ML-r2SCAN with HSE06 band edges gives the YSe/AlP (001) contact (remark: this method failed a lab check) an electron barrier of 0.66 eV.
ML-r2SCAN+rVV10 predicts that the hexagonal AuSn (10$\bar{1}$0)/cubic Si (110) interface (remark: this method failed a lab check) has a work of separation of 1.78 J/m².
ML-DFT (r2SCAN) gives MgNi2Si (P4/mmm) a plasma frequency of 6.32 eV.
ML-DFT (r2SCAN) predicts that the (10-10) surface of Y5C (P-3m1) has a surface energy of 1.03 J/m².
ML-DFT (r2SCAN) predicts that K$_{2}$TiO$_{2}$(O$_{2}$) (C2/c) has an electronic permittivity by r2SCAN of 2.78.
ML-r2SCAN+rVV10 gives TlSbCl$_{6}$ (C2/c) a hole mass of 3.5 m_e.
ML-DFT (r2SCAN) predicts that LaAg$_{2}$ (P6/mmm) has a shear modulus of 16.9 GPa.
ML-DFT (r2SCAN) gives Lu$_{3}$Al$_{2}$Ga$_{4}$Ru$_{3}$Rh$_{3}$ (P$\bar{3}$m1) a plasma frequency of 3.43 eV.
ML-r2SCAN+rVV10 with HSE06 band edges predicts that a Cd-for-In substitution in InGa$_{2}$Sb$_{3}$ (Cc) (at the defect's most favorable μ limit) (remark: further charges may be stable) has a formation energy with Fermi level in mid gap of 0.09 eV.
ML-r2SCAN+rVV10 predicts that a-Fe$_{0.25}$Si$_{0.43}$H$_{0.32}$ (density 1.981 g/cm³) (remark: a learned potential made the glass) has a formation energy of 0.11 eV/atom.
ML-r2SCAN+rVV10 gives amorphous yttrium titanium oxynitride (Ti/(Y+Ti) = 0.33, N/(N+O) = 0.17) (remark: a learned potential made the glass) a density of 4.82 g/cm³.
ML-r2SCAN+rVV10 gives a-W$_{0.25}$P$_{0.27}$Te$_{0.48}$ (remark: a learned potential made the glass) a formation energy of -0.01 eV/atom.
ML-r2SCAN+D3 gives a-Ge$_{0.14}$S$_{0.86}$ (remark: a learned potential made the glass) a formation energy of -0.07 eV/atom.
ML-r2SCAN+rVV10 gives the hexagonal C (0001)/hexagonal AlN (0001)B interface, coincidence cell 3 (remark: this method failed a lab check) a work of separation of 0.47 J/m².
ML-r2SCAN+rVV10 gives a-P$_{0.58}$Hf$_{0.18}$Zr$_{0.17}$Si$_{0.07}$O$_{2.29}$ (remark: a learned potential made the glass) a density of 3.83 g/cm³.
ML-r2SCAN+rVV10 with HSE06 band edges gives Pm-3m Rb3AuO(110) on R-3m RbErS2(0001) (remark: 4f levels left out) a valence offset (film less substrate) of 0.92 eV.
ML-r2SCAN+rVV10 gives the hexagonal ZrB$_{2}$ (0001)/spinel MgSc$_{2}$S$_{4}$ (110) interface (remark: this method failed a lab check) a work of separation of 2.05 J/m².
ML-r2SCAN+rVV10 gives IrN2O7 (Cm) a predicted band gap of 0.11 eV.
ML-DFT (r2SCAN) predicts that Ca$_{2}$Fe$_{2}$SiO$_{7}$ (P2$_{1}$) (remark: without LO-TO splitting) has a top optical phonon of 967 cm⁻¹.
ML-RPBE predicts that the (021) facet of V$_{4}$CrAl$_{3}$ (Pmmm) has an adsorption energy of Cl by RPBE of -1.90 eV.
ML-DFT (r2SCAN) predicts that Li$_{2}$CaB$_{2}$CO$_{7}$ (P6$_{3}$/mcm) has a mean linear thermal expansion at 300 K of 11.8 ppm/K.
ML-r2SCAN+rVV10 with HSE06 band edges gives 1L WSe$_{2}$ contacted by In (001) (remark: this method failed a lab check) an electron barrier of 0.67 eV.
ML-DFT (r2SCAN) predicts that SrMnH$_{6}$ (P321) has a bulk modulus of 38.8 GPa.
ML-DFT (r2SCAN) predicts that YAgInSn (Pmmm) has an energy of formation of -0.48 eV per atom.